These calculated values have been blurred a little, so none is exact.

In the approximate r²SCAN (VASP, relaxed) description of wide sample 6 of the Si/amorphous Ti<sub>0.50</sub>Si<sub>0.50</sub> interface with P in place of Si at site 5 of layer 1 (surrounded by 1 Ti and 4 Si), the electron injection barrier shift is -0.03 eV.
Density functional theory with approximate HSE06 with spin–orbit coupling puts the valence-band edge of ZnTe above that of MgSe<sub>0.8125</sub>Te<sub>0.1875</sub> for the junction between ZnTe and MgSe<sub>0.8125</sub>Te<sub>0.1875</sub> (substrate: GaSb(001)) at 1.1 eV.
The approximate DFT-HSE06 result for the energy on the substitutional site in the interior of Si relative to the main interface site of Sb in place of Ge or Si at the interface of Si on Si0.75Ge0.25(001) (1.66×10¹⁴ per cm²) (remark: the alloy is an ordered stand-in) is about 0.03 eV.
Estimated impurity segregation energy (interface minus bulk GaN) for O in place of N at the interface of Al0.25Ga0.75N on GaN(0001) (2.85×10¹⁴ per cm²) (approximate DFT-r2SCAN): 0.00 eV.
Based on approximate DFT-HSE06, the association energy (p-type limit, E<sub>F</sub> = E<sub>v</sub>, positive means attraction) for Ga on As's site next to S on As's site in zinc-blende GaAs (F-43m) is estimated at -0.26 eV.
Turning to substitutional As on the N site at the AlN/GaN(0001) interface (2.85·10¹⁴ at./cm²), the approximate DFT-HSE06 impurity segregation energy (interface minus bulk AlN) amounts to -1.4 eV.
Evaluating the separation work for Ta(110) on HfSiO<sub>4</sub>(110) (remark: this method failed a lab check: work of separation) with approximate r²SCAN+rVV10 gives about 2.1 J/m².
The approximate DFT-r2SCAN impurity energy at the interface relative to the Ge interior for a substitutional P impurity (Ge or Si site) at the Ge-on-Si(001) interface (0.84·10¹⁴ at./cm²) is about -0.23 eV.
